Surrogate-model predictions

Q: What does surrogate r2SCAN+rVV10 give for the V2Se9(110)/AlNbO4(001) interface?
A: The ideal work of separation is 0.24 J/m2.

Q: What does surrogate r2SCAN+rVV10 give for P3121 BaZnO2(01-12) on Fm-3m MgO(100)?
A: The ideal work of separation is 0.86 J/m2.

Task: estimate the surrogate r2SCAN+rVV10 result for P63/mmc BaAgP(0001) on C2/c BiO2(111).
Answer: ideal work of separation 1.71 J/m2

Task: estimate the surrogate r2SCAN+rVV10 result for the YMg(100)/ScTe(10-11) interface.
Answer: ideal work of separation 1.64 J/m2

Task: estimate the surrogate r2SCAN+rVV10 result for the Hf2Ge(112)/CoSn2(110) interface.
Answer: ideal work of separation 3 J/m2

Task: estimate the surrogate r2SCAN+rVV10 result for Fm-3m NaCl(110) on P21/m Bi2In4S9(001).
Answer: ideal work of separation 0.6 J/m2

Q: What does surrogate r2SCAN+rVV10 give for Pm-3m HoTl(110) on Pm-3m LaAlO3(110) (remark: this method failed a lab check: work of separation)?
A: The ideal work of separation is 2.07 J/m2.

Q: What does surrogate r2SCAN+rVV10 give for RuAl(110) on Pt-ended PtCoO2(0001) (delafossite structure) (remark: this method has passed no lab check, and failed one on pairs that react)?
A: The ideal work of separation is 5.67 J/m2.

Q: What does surrogate r2SCAN+rVV10 give for the InGaAs2(001) [zincblende (100)]/cubic CdSe(110) interface?
A: The ideal work of separation is 0.58 J/m2.

Task: estimate the surrogate r2SCAN+rVV10 result for Im-3m V(110) on P-3m1 AgScSe2(10-12) (remark: this method failed a lab check: work of separation).
Answer: ideal work of separation 2.48 J/m2

Task: estimate the surrogate r2SCAN+rVV10 result for the YPt2(110)/AlP(110) interface (remark: this method failed a lab check: work of separation).
Answer: ideal work of separation 2.33 J/m2

Task: estimate the surrogate r2SCAN+rVV10 result for the LiGa(110)/CdSnAs2(110) interface (remark: this method failed a lab check: work of separation).
Answer: ideal work of separation 1.57 J/m2

Q: What does surrogate r2SCAN+rVV10 give for the AgBr(100)/PtP2(100) interface?
A: The ideal work of separation is 1.05 J/m2.

Q: What does surrogate r2SCAN+rVV10 give for the RuB2(100)/TaN(10-10) [P-62m] interface?
A: The ideal work of separation is 3.78 J/m2.

Q: What does surrogate r2SCAN+rVV10 give for the Ir2P(111)/Pt(110) interface?
A: The ideal work of separation is 3.85 J/m2.

Task: estimate the surrogate r2SCAN+rVV10 result for the Li(100)/IrGe(101) interface.
Answer: ideal work of separation 2.58 J/m2

Task: estimate the surrogate r2SCAN+rVV10 result for the β-Co(111)/CoAsS(100) interface (remark: this method failed a lab check: work of separation).
Answer: ideal work of separation 2.3 J/m2

Q: What does surrogate r2SCAN+rVV10 give for P-3m1 SiTe2(01-11) on P6/mmm HfB2(10-11)?
A: The ideal work of separation is 1.87 J/m2.

Q: What does surrogate r2SCAN+rVV10 give for the AlB2(10-12)/InP(110) interface (remark: this method failed a lab check: work of separation)?
A: The ideal work of separation is 1.18 J/m2.

Q: What does surrogate r2SCAN+rVV10 give for the NdZn(100)/Au(110) interface?
A: The ideal work of separation is 3.11 J/m2.

Task: estimate the surrogate r2SCAN+rVV10 result for the Au(111)/CuGaSe2(101) interface (remark: this method failed a lab check: work of separation).
Answer: ideal work of separation 1.04 J/m2

Task: estimate the surrogate r2SCAN+rVV10 result for the YAg(110)/YOF(01-12) interface (remark: this method failed a lab check: work of separation).
Answer: ideal work of separation 1.18 J/m2

Q: What does surrogate r2SCAN+rVV10 give for the V3Sb(110)/NbIr(101) interface?
A: The ideal work of separation is 4.85 J/m2.

Q: What does surrogate r2SCAN+rVV10 give for the PtCoO2(0001)/BaSiF6(11-20) interface (remark: this method failed a lab check: work of separation)?
A: The ideal work of separation is 0.91 J/m2.

Q: What does surrogate r2SCAN+rVV10 give for the TaC(100)/CoPt(001) interface?
A: The ideal work of separation is 3.51 J/m2.

Task: estimate the surrogate r2SCAN+rVV10 result for the Ta-ended Ta2N(0001) (ε-Fe2N structure)/Ni(001) interface (remark: this method has passed no lab check, and failed one on pairs that react).
Answer: ideal work of separation 5.65 J/m2

Task: estimate the surrogate r2SCAN+rVV10 result for the SrGa4(103)/TiGe2(010) interface.
Answer: ideal work of separation 1.58 J/m2

Task: estimate the surrogate r2SCAN+rVV10 result for Be(0001) on B-ended YB2(0001) (aluminium diboride structure) (remark: this method has passed no lab check, and failed one on pairs that react).
Answer: ideal work of separation 4.35 J/m2

Q: What does surrogate r2SCAN+rVV10 give for the AgGaS2(101)/Ag3PO4(110) interface?
A: The ideal work of separation is 0.81 J/m2.

Task: estimate the surrogate r2SCAN+rVV10 result for the BN(0001) (layered boron nitride structure)/In(101) interface (remark: this method failed its lab check).
Answer: ideal work of separation 0.27 J/m2

Q: What does surrogate r2SCAN+rVV10 give for the Y2C3(110)/VB2(10-11) interface?
A: The ideal work of separation is 2.25 J/m2.

Task: estimate the surrogate r2SCAN+rVV10 result for the ZrCl2(0001)/CaF2(111) interface.
Answer: ideal work of separation 0.23 J/m2